Surrogate-model predictions

{"formula": "SnO", "sg": "P4/nmm", "case": "+3 state of Hf atom at an interstitial site, tetragonal", "xc": "ML-r2SCAN", "kinetic barrier to long-range diffusion [eV]": 1.25}
{"formula": "SiC", "sg": "P63mc", "case": "Zr(Si) diffusing via V(Si) [0], 4H", "xc": "estimated r2SCAN", "migration enthalpy [eV]": 5.16}
{"formula": "LiTaO3", "sg": "R3c", "case": "mobile interstitial Ga, q = +3, rhombohedral", "xc": "estimated HSE06", "rate-limiting migration barrier [eV]": 1.76}
{"formula": "BAs", "sg": "F-43m", "case": "diffusing Pt interstitials in the +2 charge state, zinc-blende", "xc": "estimated r2SCAN", "energy barrier for diffusion (excluding formation) [eV]": 1.8}
{"formula": "orthorhombic NiSi", "case": "Ag_Si bound to a nearest-neighbour Si vacancy", "xc": "surrogate r2SCAN", "long-range migration barrier [eV]": 1.86}
{"formula": "Ga2O3", "case": "diffusing Fe interstitials carrying total charge 0, β-phase", "xc": "ML-estimated HSE06", "diffusion barrier [eV]": 0.23}
{"formula": "Cu2O", "sg": "Pn-3m", "case": "interstitial Ta atom carrying total charge +5, cuprite", "xc": "ML-r2SCAN", "migration barrier [eV]": 1.37}
{"formula": "bixbyite Y2O3", "case": "diffusing B interstitials [+3]", "xc": "ML-estimated r2SCAN", "migration energy [eV]": 2}